Within ML-r2SCAN+U, Ra3TaV2Ni3O12 in #2 (remark: without LO-TO splitting) is found to have a highest zone-center phonon of 800 cm-1.
Fe(BiF4)2 in #12 was studied in ML-r2SCAN+U+rVV10 (remark: without LO-TO splitting), where its highest zone-center phonon equals 474 cm-1.
Within ML-DFT-r2SCAN, CaCo2Ni4P6 in #136 (remark: without LO-TO splitting) is found to have a highest zone-center phonon of 435 cm-1.
NiCrO4 in Cmcm was studied in ML-r2SCAN+U (remark: without LO-TO splitting), where its highest zone-center phonon equals 986 cm-1.
Sr4ZrTi3Ge4O20 in #2 was studied in ML-PBE0 (remark: without LO-TO splitting), where its highest zone-center phonon equals 884 cm-1.
Cu2GaAlO4 in #164 was studied in ML-DFT-r2SCAN (remark: without LO-TO splitting), where its highest zone-center phonon equals 807 cm-1.
Y4N2Te3 in #62 was studied in ML-r2SCAN+rVV10 (remark: without LO-TO splitting), where its highest zone-center phonon equals 648 cm-1.
Within ML-DFT-r2SCAN, Ra4GaTaO8 in #65 (remark: without LO-TO splitting) is found to have a highest zone-center phonon of 724 cm-1.
Ca2CrRe2O12 in #186 was studied in ML-DFT-r2SCAN (remark: without LO-TO splitting), where its highest zone-center phonon equals 1043 cm-1.
Within ML-r2SCAN+rVV10, InGa2Se4 in P-3m1 (remark: without LO-TO splitting) is found to have a highest zone-center phonon of 279 cm-1.
BaCeP2 in Fd-3m was studied in ML-DFT-r2SCAN (remark: without LO-TO splitting), where its highest zone-center phonon equals 257 cm-1.
Li2Gd2Ti2Nb2O13 in #8 was studied in ML-r2SCAN+U (remark: without LO-TO splitting), where its highest zone-center phonon equals 881 cm-1.